Learned estimates of DFT results for materials that may not exist (not first-principles results)

bismuth scandate/Ba0.5Ca0.5Sn0.75Ti0.25O3 heterojunction (substrate: LaInO3(001)) | an ML model of a dielectric-dependent hybrid + SOC (remark: this method failed a lab check) | conduction-band edge of Ba0.5Ca0.5Sn0.75Ti0.25O3 above that of BiScO3 0.0 eV